| crystal | symmetry | functional | predicted bandgap [eV] |
|---|---|---|---|
| Zn2Sc2O5 | P63/mmc | ML-HSE06 | 4.02 |
| Zn3BeSe4 | Pmn21 | ML-DD-r2SCANH | 3.44 |
| Al2Cu3HSe4S2 | R3m | ML-HSE06 | 0.00 |
| CaMg3Be12Te6Se10 | P21/c | ML-HSE06 | 3.03 |
| Y4Si3H4At4F10 | C2/m | ML-HSE06 | 2.34 |
| C12H12F4O8Zn | P-1 | ML-HSE06 | 4.73 |
| NaIr(SO4)2 | C2/m | ML-HSE06 | 3.79 |
| MgAl2SnP4 | Pmn21 | ML-HSE06 | 2.34 |